CoVO4 (I-4, tetragonal); ML-r2SCAN; hydrostatic charge coefficient dh (absolute value): 0.62 pC/N
Y2VRu3 (R-3m, rhombohedral); ML-r2SCAN; αs (opaque sample): 36.0 %